Approximate values: calculated results with some random noise added.

Using approximate HSE06, we find that the transition level above valence band (+1/0) for F on O's site next to N on O's site in cubic Y2O3 (Ia-3) is 2.5 eV.
As for a defect pair of C at the O position and Ta at the Hf position (CO–TaHf) in monoclinic hafnium oxide, the transition level above valence band (+4/+3) with approximate r2SCAN comes out at about 1.84 eV.
Question: For interstitial O in β-Si3N4 (P63/m) (remark: the host may rearrange around O_i(-2)), what is the transition level above valence band (0/-2) in approximate PBE0? Answer: 2.67 eV.
With the approximate HSE06 functional, the transition level above valence band (0/-2) for a defect pair of Si on the N site and interstitial H (Si$_{\mathrm{N}}$–H$_{\mathrm{i}}$) in beta-silicon nitride works out to about 4.78 eV.
Going by approximate r2SCAN, the transition level above valence band (+2/+1) for a defect pair of a substitutional Sn atom and a substitutional Te atom (SnSi–TeSi) in silicon (Si) should be 0.36 eV.
Result for a defect pair of F at the O position and interstitial H (F$_{\mathrm{O}}$–H$_{\mathrm{i}}$) in cubic scandium oxide, approximate r2SCAN level, transition level above valence band (0/-1): 4.23 eV.
Based on approximate HSE06, the transition level above valence band (+3/+2) for a defect pair of N at the O position and P at the Si position (NO–PSi) in zircon (ZrSiO$_{4}$) (remark: the host may rearrange around N_O–P_Si(+3)) is estimated at 0.21 eV.
